Surrogate-model predictions

According to surrogate r²SCAN+rVV10, ZrNi3 (10-10) (P63/mmc) on Ni2In3 (0001) (P-3m1) has an ideal work of separation of 2.84 J m⁻².
According to surrogate r²SCAN+rVV10, GaAs (110) (F-43m) on B (11-20) (R-3m) has an ideal work of separation of 1.51 J m⁻².
At the surrogate r²SCAN+rVV10 level, P63/mmc Ti2GaC(0001) on Pnma Ni2Ge(100) shows an ideal work of separation of 4.15 J m⁻².
According to surrogate r²SCAN+rVV10, CaMg2Bi2 (0001) (P-3m1) on LiH (100) (Fm-3m) has an ideal work of separation of 0.47 J m⁻².
According to surrogate r²SCAN+rVV10, Ca2Nb2O7 (110) (Fd-3m) on Cu2ZnGeS4 (110) (I-42m) has an ideal work of separation of 0.44 J m⁻².
According to surrogate r²SCAN+rVV10, ZrGe2 (021) (Cmcm) on Ir3Ge7 (110) (Im-3m) has an ideal work of separation of 2.1 J m⁻².
According to surrogate r²SCAN+rVV10, Tc (0001) (P63/mmc) on ScAl3 (111) (Pm-3m) has an ideal work of separation of 3.97 J m⁻².
According to surrogate r²SCAN+rVV10, HfW2 (100) (Fd-3m) on MgIn2S4 (100) (Fd-3m) (remark: this method failed a lab check: work of separation) has an ideal work of separation of 3.53 J m⁻².